Calculated results with some random noise added

The F_O-N_O complex in alpha-Al2O3 was studied in approximate HSE06 (remark: F_O–N_O(+4) may not be converged; the host may rearrange around F_O–N_O(+4)), where its +4/+3 charge-state transition energy above the VBM equals 0.92 eV.
The nearest-neighbour pair of the C-on-O substitution and Sc occupying one Zr site in monoclinic ZrO2 in P21/c was studied in approximate HSE06 (remark: C_O–Sc_Zr(+3) has rearranged away from the named sites), where its transition level above valence band (+5/+3) equals 2.45 eV.
A C_i interstitial next to a F_i interstitial in 4H-SiC in P63mc was studied in approximate HSE06, where its transition level above valence band (-2/-3) equals 2.77 eV.
The nearest-neighbour configuration of Sc occupying one Hf site and Al occupying one Hf site in HfZrO4 in Pc (an ordered alloy) was studied in approximate HSE06 (remark: the host may rearrange around Al_Hf–Sc_Hf(0)), where its transition level above valence band (0/-2) equals 1.52 eV.